ML estimates for possibly hypothetical materials

Formula & Space group & Functional & Remark & top zone-centre optical mode [cm^-1] \\
\hline
GaGeP & P3m1 & ML-r2SCAN meta-GGA & without LO-TO splitting & 371 \\
Ag3NbTe2Se2 & Cmm2, orthorhombic & ML-r²SCAN+rVV10 & without LO-TO splitting & 274 \\
MoO3 & P21/c & ML-r²SCAN+U & without LO-TO splitting & 1041 \\
Cs3Zr7BCl20 & R-3c, rhombohedral & ML-r²SCAN+rVV10 & without LO-TO splitting & 578 \\
LaRhF6 & P312 & ML-r2SCAN meta-GGA & without LO-TO splitting & 588 \\
Ca2TaIrO6 & P21/c & ML-r²SCAN+U & without LO-TO splitting & 804 \\
Ba2Na2CoO2Se2 & I4/mmm & ML-r2SCAN meta-GGA & without LO-TO splitting & 444 \\
calcium silver arsenide (CaAgAs) & Pnma, orthorhombic & ML-r2SCAN meta-GGA & without LO-TO splitting & 220 \\
Fe2O(CO3)2 & C2/c, monoclinic & ML-r²SCAN+U & without LO-TO splitting & 1628 \\
calcium nickel germanide (Ca2NiGe2) & C2/m, monoclinic & ML-r2SCAN meta-GGA & without LO-TO splitting & 251 \\
Sn3As2S6 & P-3, trigonal & ML-r²SCAN+rVV10 & without LO-TO splitting & 353 \\
chromium vanadium oxide (CrV2O4) & I41/a, tetragonal & ML-r²SCAN+U & without LO-TO splitting & 654 \\
BeSnAsP & Cc & ML-r2SCAN meta-GGA & without LO-TO splitting & 566 \\
In4SiO8 & C2/m, monoclinic & ML-r2SCAN meta-GGA & without LO-TO splitting & 811 \\
zinc gallium aluminum fluoride (ZnGaAlF6) & P312, trigonal & ML-r2SCAN meta-GGA & without LO-TO splitting & 572 \\
CoSnO3 & R-3 & ML-r²SCAN+U & without LO-TO splitting & 637 \\
zinc tin oxide (Zn2Sn3O8) & P4332, cubic & ML-r2SCAN meta-GGA & without LO-TO splitting & 676 \\
tin titanium oxide (SnTi3O7) & Cm, monoclinic & ML-HSE06 hybrid DFT & without LO-TO splitting & 840 \\
RbHg2(SO3)Cl3 & P21, monoclinic & ML-r²SCAN+rVV10 & without LO-TO splitting & 1210 \\
lead hafnium titanium oxide (Pb3Hf2TiO9) & R3, rhombohedral & ML-r2SCAN meta-GGA & without LO-TO splitting & 787 \\
yttrium palladium sulfide (YPd2S2) & I4/mmm, tetragonal & ML-r2SCAN meta-GGA & without LO-TO splitting & 370 \\
Ga4SiS4 & I-4 & ML-HSEsol & without LO-TO splitting & 453 \\
LiMgSbO4 & P63, hexagonal & ML-r2SCAN meta-GGA & without LO-TO splitting & 782 \\
KSnPS5 & Pbam, orthorhombic & ML-r²SCAN+rVV10 & without LO-TO splitting & 595 \\
Na3Zn3Sn5F22 & Pc & ML-r2SCAN meta-GGA & without LO-TO splitting & 540 \\
platinum magnesium telluride (PtMgTe3) & R-3, rhombohedral & ML-r²SCAN+rVV10 & without LO-TO splitting & 223 \\
K2Sc6Zn4Cr2S17 & R-3m, rhombohedral & ML-r2SCAN meta-GGA & without LO-TO splitting & 389 \\
Sc3TiFe9 & R3 & ML-r2SCAN meta-GGA & without LO-TO splitting & 346 \\
Mg3Co intermetallic & P63cm, hexagonal & ML-r2SCAN meta-GGA & without LO-TO splitting & 324 \\
InSbO4 & P2/c, monoclinic & ML-r2SCAN meta-GGA & without LO-TO splitting & 758 \\
Sc9V4Ga3H6F18 & R-3m, rhombohedral & ML-PBEsol+U & without LO-TO splitting & 1306 \\
lutetium chromium carbide (Lu2Cr2C3) & C2/m, monoclinic & ML-r2SCAN meta-GGA & without LO-TO splitting & 761 \\